Machine-learning estimates, not calculations

Substitutional Te on the O sublattice beside Hf at a Sn site in rutile SnO2 was studied in ML-predicted HSE06, where its E_B (neutral) equals 0.12 eV.
Within estimated HSE06 hybrid DFT, Sn on Zn's site next to interstitial vanadium (V, which isn't a vacancy) in wurtzite ZnO (space group P63mc) is found to have a binding energy E_b (energy released on pairing) for Sn(Zn)^2+ + vanadium(i)^3+ -> (Sn(Zn)-vanadium(i))^5+ of -2.27 eV.